Surrogate-model predictions

{"compound": "4H-SiC", "space_group": "P63mc", "system": "Ba on Si's site next to interstitial Mn", "method": "estimated HSE06", "binding energy (positive if they attract) (Ba_Si(0) + Mn_i(+2) → Ba_Si–Mn_i(+2)) [eV]": 1.76}
{"compound": "monoclinic HfO2", "space_group": "P21/c", "system": "Lu on Hf's site next to P on O's site", "method": "estimated HSE06", "binding energy (positive if they attract) (Lu_Hf(-1) + P_O(+7) → Lu_Hf–P_O(+6)) [eV]": 1.84}
{"compound": "cubic indium(III) oxide", "system": "Zn–N complex (Zn_In–N_i)", "method": "estimated HSE06", "binding energy (positive if they attract) (Zn_In(-1) + N_i(+2) → Zn_In–N_i(+1)) [eV]": 1.73}
{"compound": "HfSiO4", "space_group": "I41/amd", "system": "P on Si's site next to interstitial C", "method": "estimated HSE06", "binding energy (positive if they attract) (P_Si(+1) + C_i(-1) → P_Si–C_i(0)) [eV]": 1.08}
{"compound": "wurtzite GaN", "space_group": "P63mc", "system": "Fe on Ga's site next to interstitial Ga", "method": "surrogate HSE06", "binding energy (positive if they attract) (Fe_Ga(0) + Ga_i(+2) → Fe_Ga–Ga_i(+2)) [eV]": 2.41}
{"compound": "baddeleyite (zirconium dioxide)", "system": "Ba–La complex (Ba_Zr–La_Zr)", "method": "ML-HSE06", "binding energy (positive if they attract) (Fermi level at the host's own trapped hole's level) [eV]": -0.01}
{"compound": "θ-aluminum oxide", "space_group": "C2/m, monoclinic", "system": "complex of a substitutional Te impurity at the O site and vanadium at an interstitial site", "method": "ML-estimated HSE06", "binding energy (positive if they attract) (Te_O(0) + vanadium_i(0) → Te_O–vanadium_i(0)) [eV]": 0.59}
{"compound": "2H-molybdenum disulphide", "space_group": "P63/mmc, hexagonal", "system": "Ga–Ta complex (Ga_S–Ta_Mo)", "method": "surrogate HSE06", "binding energy (positive if they attract) (Ga_S(+1) + Ta_Mo(-1) → Ga_S–Ta_Mo(0)) [eV]": 0.52}
{"compound": "diamond cubic silicon", "system": "Cu–Ni complex (Cu_i–Ni_i)", "method": "estimated HSE06", "binding energy (positive if they attract) (Cu_i(+1) + Ni_i(0) → Cu_i–Ni_i(+1)) [eV]": 0.12}
{"compound": "monoclinic gallium(III) oxide", "system": "As–Li complex (As_O–Li_i)", "method": "ML-predicted HSE06", "binding energy (positive if they attract) (As_O(-1) + Li_i(+1) → As_O–Li_i(0)) [eV]": 0.62}
{"compound": "zircon-type ZrSiO4", "system": "Be–Ti complex (Be_Si–Ti_Zr)", "method": "surrogate HSE06", "binding energy (positive if they attract) (between neutral defects) [eV]": 0.39}
{"compound": "monoclinic ordered Hf0.5Zr0.5O2", "space_group": "Pc, monoclinic", "system": "B–C complex (B_Hf–C_O), an ordered alloy", "method": "estimated HSE06", "binding energy (positive if they attract) (Fermi level at the conduction band's bottom) [eV]": -0.09}
{"compound": "zinc-blende cadmium telluride", "space_group": "F-43m, cubic", "system": "Cu–Cl complex (Cu_Cd–Cl_i)", "method": "ML-HSE06", "binding energy (positive if they attract) (Fermi level at the conduction band's bottom) [eV]": -0.23}
{"compound": "2H-aluminum nitride", "system": "In–O complex (In_Al–O_N)", "method": "ML-estimated HSE06", "binding energy (positive if they attract) (In_Al(0) + O_N(+1) → In_Al–O_N(+1)) [eV]": 0.15}
{"compound": "anatase (titanium dioxide)", "system": "Mg–C complex (Mg_Ti–C_i)", "method": "ML-HSE06", "binding energy (positive if they attract) (Mg_Ti(-2) + C_i(+2) → Mg_Ti–C_i(0)) [eV]": 0.93}
{"compound": "quartz (silica)", "space_group": "P3221, trigonal", "system": "Ba–H complex (Ba_Si–H_i)", "method": "surrogate HSE06", "binding energy (positive if they attract) (Ba_Si(-2) + H_i(-1) → Ba_Si–H_i(-3)) [eV]": -0.89}
{"compound": "cubic boron nitride", "system": "Sn–Cl complex (Sn_B–Cl_i)", "method": "ML-HSE06", "binding energy (positive if they attract) (Sn_B(-1) + Cl_i(-1) → Sn_B–Cl_i(-2)) [eV]": 1}
{"compound": "2H-WSe2", "space_group": "P63/mmc", "system": "F on Se's site next to Zr on W's site", "method": "estimated HSE06", "binding energy (positive if they attract) (F_Se(+1) + Zr_W(-1) → F_Se–Zr_W(0)) [eV]": 1.45}
{"compound": "β-silicon nitride", "system": "Ge–P complex (Ge_Si–P_Si)", "method": "surrogate HSE06", "binding energy (positive if they attract) (between neutral defects) [eV]": 0.17}
{"compound": "periclase (magnesium oxide)", "system": "vacancy–Ni complex (v_Mg–Ni_i)", "method": "ML-HSE06", "binding energy (positive if they attract) (v_Mg(0) + Ni_i(+3) → v_Mg–Ni_i(+3)) [eV]": 2.8}
{"compound": "monoclinic IGZO (InGaZnO4)", "space_group": "P2/m, monoclinic", "system": "Al–Te complex (Al_Ga–Te_O), an ordered alloy", "method": "surrogate HSE06", "binding energy (positive if they attract) (Fermi level at the conduction band's bottom) [eV]": 0.04}
{"compound": "zinc-blende Si0.5Ge0.5", "space_group": "F-43m, cubic", "system": "C–Nb complex (C_Si–Nb_Ge), an ordered alloy", "method": "ML-predicted HSE06", "binding energy (positive if they attract) (Fermi level at the conduction band's bottom) [eV]": 0.62}
{"compound": "diamond-cubic germanium", "system": "Ga–C complex (Ga_Ge–C_i)", "method": "surrogate HSE06", "binding energy (positive if they attract) (Ga_Ge(-1) + C_i(0) → Ga_Ge–C_i(-1)) [eV]": 0.39}
{"compound": "wurtzite zinc oxide", "system": "Ag–Mo complex (Ag_Zn–Mo_Zn)", "method": "ML-HSE06", "binding energy (positive if they attract) (Ag_Zn(0) + Mo_Zn(+2) → Ag_Zn–Mo_Zn(+2)) [eV]": 1.04}
{"compound": "zinc-blende indium phosphide", "space_group": "F-43m, cubic", "system": "Ga–Cu complex (Ga_P–Cu_i)", "method": "ML-predicted HSE06", "binding energy (positive if they attract) (Ga_P(+1) + Cu_i(+1) → Ga_P–Cu_i(+2)) [eV]": 0.07}
{"compound": "cubic diamond (carbon)", "system": "Au–Ni complex (Au_C–Ni_i)", "method": "estimated HSE06", "binding energy (positive if they attract) (Fermi level at mid-gap) [eV]": 3.56}
{"compound": "gallium antimonide-I", "system": "Be–K complex (Be_Ga–K_i)", "method": "ML-HSE06", "binding energy (positive if they attract) (between neutral defects) [eV]": 1.03}
{"compound": "cubic yttria", "system": "C–Ni complex (C_Y–Ni_Y)", "method": "surrogate HSE06", "binding energy (positive if they attract) (C_Y(+2) + Ni_Y(+1) → C_Y–Ni_Y(+3)) [eV]": 0.72}
{"compound": "cubic zinc selenide", "system": "Li–Mg complex (Li_Zn–Mg_Zn)", "method": "surrogate HSE06", "binding energy (positive if they attract) (Li_Zn(-1) + Mg_Zn(0) → Li_Zn–Mg_Zn(-1)) [eV]": 0.03}
{"compound": "tetragonal SrTiO3", "space_group": "I4/mcm", "system": "Lu on Ti's site next to Zr on Sr's site", "method": "ML-estimated HSE06", "binding energy (positive if they attract) (Lu_Ti(-1) + Zr_Sr(+1) → Lu_Ti–Zr_Sr(0)) [eV]": 0.08}